# Predictions of a model fitted to DFT for real and hypothetical materials (not calculations)

- tetragonal NbAs(001)/cubic CaO(100) interface: ML-r2SCAN+rVV10 (remark: this method failed a lab check) work of separation 1.21 J/m²
- rhombohedral MgB₉N(0001)/cubic ZnSe(110) interface: ML-r2SCAN+rVV10 (remark: this method failed a lab check) work of separation 1.16 J/m²
- tetragonal AlGaAs₂(001) [zincblende (100)]/tetragonal HfO₂(100) interface: ML-r2SCAN+rVV10 (remark: this method failed a lab check) work of separation 1.11 J/m²
- hexagonal Ti₂AlC(0001)/InSe(0001) [P6̄m2] interface: ML-r2SCAN+rVV10 (remark: this method failed a lab check) work of separation 2.52 J/m²